Estimated by a model fitted to DFT

crystal; symmetry; system; method; remark; (4-/3-) thermodynamic transition level above the valence band edge [eV]
HfO2; Pca21; Mg on Hf's site next to Mn on Hf's site; ML-HSE06; shallow levels aren't counted; 3.53